Task: estimate the ML-HSE06 with spin–orbit coupling result for the ZnSe–Cd0.25Mg0.75S0.75Se0.25 heterointerface, coherently strained to (001)-oriented GaAs (remark: this method failed a lab check).
Answer: electron barrier from the first layer into the second 0.06 eV

Q: What does ML-HSE06 with spin–orbit coupling give for the In0.6875Al0.3125As0.5625Sb0.4375–In0.625Al0.375As0.5625Sb0.4375 heterointerface, coherently strained to (001)-oriented GaSb (remark: this method failed a lab check)?
A: The electron barrier from the first layer into the second is 0.07 eV.

Q: What does ML-HSE06 with spin–orbit coupling give for In0.25Ga0.75Sb/In0.5625Ga0.4375As on InP(110) (remark: this method failed a lab check)?
A: The electron barrier from the first layer into the second is -0.56 eV.

Q: What does ML-HSE06 with spin–orbit coupling give for the In0.4375Ga0.5625As0.9375Sb0.0625–In0.8125Al0.1875As0.75P0.25 heterointerface, coherently strained to (001)-oriented GaSb (remark: this method failed a lab check)?
A: The electron barrier from the first layer into the second is 0.28 eV.

Task: estimate the ML-HSE06 with spin–orbit coupling result for the Ga0.125Al0.875Sb–InSb0.0625As0.9375 heterointerface, coherently strained to (110)-oriented GaSb (remark: this method failed a lab check).
Answer: electron barrier from the first layer into the second -1.39 eV

Q: What does ML-HSE06 with spin–orbit coupling give for In0.3125Ga0.6875As/In0.125Al0.875As on AlAs0.875Sb0.125(001) (remark: this method failed a lab check)?
A: The electron barrier from the first layer into the second is 0.58 eV.

Task: estimate the ML-HSE06 with spin–orbit coupling result for the In0.125Al0.125Ga0.75As–MgS heterointerface, coherently strained to (001)-oriented Si0.5Ge0.5 (remark: this method failed a lab check).
Answer: electron barrier from the first layer into the second 0.47 eV

Task: estimate the ML-HSE06 with spin–orbit coupling result for the Cd0.6875Zn0.3125Se–Hg0.1875Cd0.8125S0.875Se0.125 heterointerface, coherently strained to (110)-oriented InP (remark: this method failed a lab check).
Answer: electron barrier from the first layer into the second -0.32 eV

Task: estimate the ML-HSE06 with spin–orbit coupling result for InAs0.875P0.125/In0.0625Ga0.9375As0.1875Sb0.8125 on GaAs0.25Sb0.75(110) (remark: this method failed a lab check).
Answer: electron barrier from the first layer into the second 0.67 eV

Q: What does ML-HSE06 with spin–orbit coupling give for AlSb/In0.1875Al0.8125As0.9375Sb0.0625 on CdS0.625Te0.375(110) (remark: this method failed a lab check)?
A: The electron barrier from the first layer into the second is -0.53 eV.

Q: What does ML-HSE06 with spin–orbit coupling give for the In0.1875Ga0.8125As0.6875Sb0.3125–GaAs heterointerface, coherently strained to (001)-oriented GaAs0.625P0.375 (remark: this method failed a lab check)?
A: The electron barrier from the first layer into the second is 0.11 eV.

Task: estimate the ML-HSE06 with spin–orbit coupling result for In0.75Ga0.25As0.5625P0.4375/MgS0.5Te0.5 on InP(001) (remark: this method failed a lab check).
Answer: electron barrier from the first layer into the second 1.22 eV

Task: estimate the ML-HSE06 with spin–orbit coupling result for In0.875Ga0.125As/InP on In0.9375Ga0.0625P(001) (remark: this method failed a lab check).
Answer: electron barrier from the first layer into the second 0.46 eV

Task: estimate the ML-HSE06 with spin–orbit coupling result for the Cd0.9375Zn0.0625Te–Cd0.875Mg0.125Se0.25Te0.75 heterointerface, coherently strained to (001)-oriented CdTe (remark: this method failed a lab check).
Answer: electron barrier from the first layer into the second -0.13 eV

Q: What does ML-HSE06 with spin–orbit coupling give for Al0.25Ga0.75Sb/InAs0.875Sb0.125 on InP(001) (remark: this method failed a lab check)?
A: The electron barrier from the first layer into the second is -1.08 eV.

Q: What does ML-HSE06 with spin–orbit coupling give for In0.0625Al0.8125Ga0.125As0.9375Sb0.0625/In0.75Ga0.25P on GaAs(001) (remark: this method failed a lab check)?
A: The electron barrier from the first layer into the second is -0.26 eV.